V₂CuSe₄ (Fd-3m, no. 227)
functional: ML-DFT (r2SCAN)
intraband plasma frequency: 1.6 eV

Fe₄Hf₂ScGe₄ (Immm, no. 71)
functional: ML-DFT (r2SCAN)
intraband plasma frequency: 1.8 eV